Estimates, from a fitted model

For each compound: ML-estimated bandgap [electron-volts]; ML-estimated shear modulus [GPa]
GeSe0.02O1.98: 4.5, 58
Ba₆Al₂SiSe₁₁: 2.8, 19.3
LaSeI: 2.9, 16.8
HfAs₂S₉: 2.1, 12.5
In₀.₀₈Ga₁.₉₂HgSe₄: 1.9, 20.9
Ge₃Bi₂PdSe₇: 0.8, 18.6
La6Hf2Mn3Ni3O22: 1.8, 76
Ba₀.₈₆Sr₁.₁₄ZnWO₆: 3.6, 60
Bi₂SCl₂O₁₁: 4.4, 16.2
Hg₀.₅₈Cd₀.₄₂Se: 0.67, 15.6
Ca₄GeO₆: 5.0, 54
SnScRbS₃: 1.8, 23.3
SnB2Br2O3 (P31m): 3.2, 22.9
CdCoH₄O₂F₄: 4.1, 19.6
In0.98As0.02Ag1.75Sb5.75Se11: 0.9, 14.5
B₀.₂₅In₀.₇₅As: 0.55, 34.9
Cs₃Ga₃Ge₇S₂₀: 3.2, 14.7
Er₄GeS₈: 2.5, 35.0
Fe₃Tl₃SbP₂S₁₀: 1.5, 14.4
Zn₀.₇₃Co₀.₂₇O: 3.1, 52
Sc2Al8O15: 6.9, 105
TiAgS₂: 0.70, 28.8
Ga₁.₂₃In₀.₇₇Se₃: 2.2, 18.9
K2VNaS4: 2.2, 8.3